Mo(110) on TiO2-ended SrTiO3(001) (cubic perovskite structure) was studied in ML-r²SCAN+rVV10 (remark: this method failed a lab check), where its separation work equals 2.22 J m⁻².

Within ML-r²SCAN+rVV10, the V-terminated SrVO3 (001) (cubic perovskite type)/Re (0001) interface (remark: this method failed a lab check) is found to have a separation work of 2.50 J m⁻².

the Mo2C (110) (ζ-Fe2N type)/Cu3Au (111) interface was studied in ML-r²SCAN+rVV10 (remark: this method failed a lab check), where its separation work equals 3.26 J m⁻².

Within ML-r²SCAN+rVV10, the SiO2 (101) (α-cristobalite structure)/RuAl (110) interface (remark: this method failed a lab check) is found to have a separation work of 0.30 J m⁻².

the Ta-terminated TaN (10−12) (tungsten carbide structure)/Pb (001) interface was studied in ML-r²SCAN+rVV10 (remark: this method failed a lab check), where its separation work equals 2.26 J m⁻².

Within ML-r²SCAN+rVV10, Tl(0001) on TeO2(101) (paratellurite structure) (remark: this method failed a lab check) is found to have a separation work of 0.44 J m⁻².

Within ML-r²SCAN+rVV10, In(101) on Zr-ended SrZrO3(101) (orthorhombic perovskite structure) (remark: this method failed a lab check) is found to have a separation work of 0.72 J m⁻².

Ce(001) on Si-ended W5Si3(110) (W5Si3 structure) was studied in ML-r²SCAN+rVV10 (remark: this method failed a lab check), where its separation work equals 3.12 J m⁻².